- La3Si9P4Ru3 (space group Immm): ML-r²SCAN unscreened plasma frequency 2.46 eV
- HgTa2S4 (space group P2/c): ML-r2SCAN+rVV10 unscreened plasma frequency 2.79 eV
- Ba2Ag6In (space group P-3m1): ML-r²SCAN unscreened plasma frequency 3.87 eV
- Ti4Sb7C (space group P4/nmm): ML-r²SCAN unscreened plasma frequency 3.08 eV